Neural-network predictions for known or invented materials (not calculations)

We ran ML-r2SCAN+rVV10 on Y6Cr2GaBi4S12 (space group P321) and found that its atomization energy per atom is 4.9 eV/atom.
We ran ML-r²SCAN on Zn3Co4Ga (space group P4/mmm) and found that its atomization energy per atom is 3.3 eV/atom.
We ran ML-r²SCAN on CaPd2V (space group Pnma) and found that its atomization energy per atom is 4.2 eV/atom.
When Cu4AgSb (space group F-43m) is calculated with ML-r²SCAN, the atomization energy per atom is 3.4 eV/atom.